ML estimates for materials that may not exist.

[ML-r²SCAN] Tl3Cu2F7 in I4/mmm, at 300 K: isotopically pure lattice thermal conductivity = 0.89 W/(m K)
[ML-r2SCAN+rVV10] Ho4Te3S4 in Ibca, #73, temperature: 300: mean lattice thermal conductivity with one isotope of each element at 300 K by the Boltzmann equation in r2SCAN = 2.79 W/(m K)
[ML-r²SCAN] VNi3O5 in Pca2_1, #29, 300 K: isotopically pure lattice thermal conductivity = 8.2 W/(m K)
[ML-r²SCAN] CuNa3F8 in P4_2nm, #102, 300 K: isotopically pure lattice thermal conductivity = 1.27 W/(m K)
[ML-r²SCAN] MgSr2B6O12 in R-3, #148, 300 K: isotopically pure lattice thermal conductivity = 3.4 W/(m K)
[ML-r2SCAN+rVV10] Rb3SrMg2As3 in P4/nmm, temperature: 300: mean lattice thermal conductivity with one isotope of each element at 300 K by the Boltzmann equation in r2SCAN = 1.91 W/(m K)
[ML-r2SCAN+rVV10] Ge3Se4 in P2_1/c, #14: mean lattice thermal conductivity with one isotope of each element at 300 K by the Boltzmann equation in r2SCAN = 1.63 W/(m K)
[ML-r2SCAN+rVV10] CaMg2As2 in Pnma, temperature: 300: mean lattice thermal conductivity with one isotope of each element at 300 K by the Boltzmann equation in r2SCAN = 2.21 W/(m K)